Rough figures, taken from calculations and perturbed at random

Within approximate r2SCAN, diffusion of interstitial Fe in rhombohedral LAO (q = 0) (remark: At the highest saddle the closed shell isn't the lowest electronic state; If the spin changes on the way, to 2 unpaired electrons, the barrier in r2SCAN could be as low as 1.96 eV; If the spin changes on the way, to 2 unpaired electrons, the barrier in HSE06 could be as low as 1.80 eV) is found to have a migration energy (E_m) for three-dimensional transport of 2.14 eV.
Within approximate r2SCAN, the Cu–vacancy pair moving on the Co sublattice in fluorite-type cobalt disilicide is found to have a migration energy (E_m) for three-dimensional transport of 2.56 eV.
Within approximate r2SCAN, diffusion of interstitial Ca in magnesia (q = +2) (remark: r2SCAN's barrier changed by -0.37 eV from the smaller supercell to the larger, so it may not be converged in the cell's size; In r2SCAN a form with the displaced host atom further from the guest, or the host further rearranged, lies up to 0.2 eV below the lowest compact form) is found to have a migration energy (E_m) for three-dimensional transport of 1.98 eV.
Within approximate r2SCAN, the Ti–vacancy pair moving on the W sublattice in tungsten is found to have a migration energy (E_m) for three-dimensional transport of 1.76 eV.
N migration by the interstitial mechanism in TiC (Fm-3m) (rock-salt) was studied in approximate r2SCAN, where its migration energy (E_m) for three-dimensional transport equals 2.77 eV.
Within approximate r2SCAN, the Mn–vacancy pair moving on the Pt sublattice in platinum (remark: In r2SCAN the guest polarises the host, so that the supercell has 16 Bohr magnetons at the lowest form, and 8 at the saddle) is found to have a migration energy (E_m) for three-dimensional transport of 1.38 eV.
The Al–vacancy pair moving on the Ir sublattice in iridium was studied in approximate r2SCAN, where its migration energy (E_m) for three-dimensional transport equals 2.59 eV.
Within approximate r2SCAN, diffusion of interstitial In in gallium antimonide (q = +1) is found to have a migration energy (E_m) for three-dimensional transport of 1 eV.
Diffusion of interstitial Ru in rhombohedral yttrium oxyfluoride (q = +1, unpaired electrons: 1) was studied in approximate HSE06 (remark: The lowest form's or the saddle's largest moves, in the smaller cell and then in HSE06, add up to over 0.8 Å, so HSE06's value is less sure), where its migration energy in the (0 0 1) plane equals 3.47 eV.
Within approximate r2SCAN, P migration by the interstitial mechanism in Al2O3 (R-3c) (corundum, charge -1) is found to have a migration energy (E_m) for three-dimensional transport of 1.5 eV.
The Ge–vacancy pair moving on the Y sublattice in bixbyite yttria (q = -2) was studied in approximate r2SCAN, where its migration energy (E_m) for three-dimensional transport equals 2.18 eV.
Within approximate r2SCAN, Zn migration by the vacancy mechanism in Ni (Fm-3m) (fcc, on Ni's site, paired with a vacancy of Ni) is found to have a migration energy (E_m) for three-dimensional transport of 0.94 eV.
Within approximate HSE06, diffusion of interstitial Sn in hexagonal boron nitride (q = +2) is found to have a migration energy in the (0 0 1) plane of 0.6 eV.
Within approximate r2SCAN, the Cr–vacancy pair moving on the Rh sublattice in rhodium metal is found to have a migration energy (E_m) for three-dimensional transport of 1.01 eV.
Diffusion of interstitial Cl in bulk 2H-molybdenum disulphide (q = -1) was studied in approximate r2SCAN (remark: r2SCAN's barrier changed by -0.26 eV from the smaller supercell to the larger, so it may not be converged in the cell's size), where its migration energy in the (0 0 1) plane equals 0.89 eV.
Diffusion of interstitial Ag in wurtzite beryllia (q = 0, unpaired electrons: 1) was studied in approximate HSE06, where its migration energy in the (0 0 1) plane equals 1.63 eV.
Within approximate r2SCAN, diffusion of interstitial Ge in tetragonal STO (q = +4) is found to have a migration energy (E_m) for three-dimensional transport of 1.23 eV.
Within approximate r2SCAN, diffusion of interstitial Sn in diamond-cubic carbon (q = +2) (remark: r2SCAN's barrier changed by -0.55 eV from the smaller supercell to the larger, so it may not be converged in the cell's size; In r2SCAN a form with the displaced host atom further from the guest, or the host further rearranged, lies up to 0.5 eV below the lowest compact form) is found to have a migration energy (E_m) for three-dimensional transport of 4.72 eV.
Diffusion of interstitial vanadium in α-quartz germania (q = +2, unpaired electrons: 3) was studied in approximate r2SCAN, where its ΔE_m ([0 0 1] direction) equals 0.82 eV.
The Sn–vacancy pair moving on the Ag sublattice in elemental silver was studied in approximate r2SCAN, where its migration energy (E_m) for three-dimensional transport equals 0.72 eV.
The Li–vacancy pair moving on the Zn sublattice in zincblende zinc sulphide (q = -3) was studied in approximate r2SCAN (remark: The guest and the vacancy have formal charges of one sign, so they may repel, and be kept together only by the definition), where its migration energy (E_m) for three-dimensional transport equals 1.35 eV.
Diffusion of interstitial Cl in gallium(III) arsenide (q = -1) was studied in approximate HSE06, where its migration energy (E_m) for three-dimensional transport equals 0.42 eV.
Diffusion of interstitial La in polar orthorhombic hafnia (q = +3) was studied in approximate r2SCAN (remark: In r2SCAN a form with the displaced host atom further from the guest, or the host further rearranged, lies up to 0.3 eV below the lowest compact form; The r2SCAN search in 96 sites also met a path whose top is at only about 2.9 eV), where its ΔE_m ([0 0 1] direction) equals 3.66 eV.
Diffusion of interstitial H in monoclinic zirconium dioxide (q = -1) was studied in approximate r2SCAN, where its migration energy in the (1 0 0) plane equals 1.55 eV.